Surrogate-model predictions

formula, method, remark, ideal work of separation [J/m²]
film of hexagonal Tl(101̄1) on hexagonal LaCu₂(101̄1), ML-predicted r2SCAN+rVV10, -, 1.5
Pnma Pd3B(010) on Fm-3m Ag(111), ML-predicted r2SCAN+rVV10, -, 2.38
Fd-3m ZrMo2(100) on Pm-3m Cu3Au(110), ML-predicted r2SCAN+rVV10, -, 3.87
β-silicon nitride-structured Si₃N₄(0001)–Pb(001) interface, ML-predicted r2SCAN+rVV10, this method failed its lab check, 0.73